* ordered BeGe$_{0.5}$Si$_{0.5}$As$_{2}$ [I$\bar{4}$, No. 82]: ML-r2SCAN+rVV10 effective mass of electrons in the (001) plane 0.28 m_0